ML estimates for materials that may not exist:

When a-Ti0.8Y0.2O1.9 on GaN is calculated with ML-r²SCAN with hybrid band edges (remark: a learned potential made the glass; this method failed a lab check), the conduction band step from GaN to Ti0.8Y0.2O1.9 is 0.74 eV.
When a-Sm0.6Al0.4O1.5 on InSb is calculated with ML-r²SCAN with hybrid band edges (remark: a learned potential made the glass; this method failed a lab check; 4f levels left out), the conduction band step from InSb to Sm0.6Al0.4O1.5 is 3.18 eV.